# Machine-learning estimates for real and hypothetical materials (not simulated directly)

When monoclinic AlMoO2(OH)2 [#4] is calculated with ML-r²SCAN+U, with HSE06's ε∞, the low-frequency dielectric constant is 9.6.
When tetragonal strontium aluminum tantalate [#87] is calculated with ML-r²SCANh, the low-frequency dielectric constant is 22.1.
When Au2O(TeO3)2 [Pba2] is calculated with ML-r²SCAN and r²SCAN+rVV10, the low-frequency dielectric constant is 10.0.
We ran ML-r²SCAN on triclinic RhSi3P2 [#1] and found that its low-frequency dielectric constant is 19.6.
We ran ML-HSE06 on KTb2CuSe4 [Cmcm] and found that its low-frequency dielectric constant is 14.1.
When tetragonal Ca3Zr2S7 [#139] is calculated with ML-r²SCAN and r²SCAN+rVV10, the low-frequency dielectric constant is 52.3.
We ran ML-HSE06 on Li13Cd2GaSe2O16 [P1] and found that its low-frequency dielectric constant is 10.4.
We ran ML-r²SCAN on CaLaGa3S7 [P21] and found that its low-frequency dielectric constant is 13.4.
When perovskite TmLaO3 is calculated with ML-r²SCAN, with HSE06's ε∞, the low-frequency dielectric constant is 33.9.
When monoclinic CsBiSiSe4 [#14] is calculated with ML-r²SCAN and r²SCAN+rVV10, the low-frequency dielectric constant is 17.6.
We ran ML-r²SCAN on cubic Sr3SeO6 [#223] and found that its low-frequency dielectric constant is 16.6.
When orthorhombic TiO(CO3) [#19] is calculated with ML-r²SCAN, the low-frequency dielectric constant is 21.7.
We ran ML-r²SCAN on trigonal scandium orthoarsenate [#152] and found that its low-frequency dielectric constant is 6.35.
We ran ML-r²SCAN on monoclinic CuNbTeS [#9] and found that its low-frequency dielectric constant is 17.1.
We ran ML-r²SCAN on orthorhombic Mn3O2Te [#72] and found that its low-frequency dielectric constant is 14.4.
We ran ML-r²SCAN+U and HSE06 on rhombohedral Cd2FeRh3O8 [#166] and found that its low-frequency dielectric constant is 11.5.